The ML-estimated fundamental band gap of Cs$_{2}$AgW$_{0.03}$Sb$_{0.97}$Br$_{6}$ (room temperature) is 2.2 electron volts.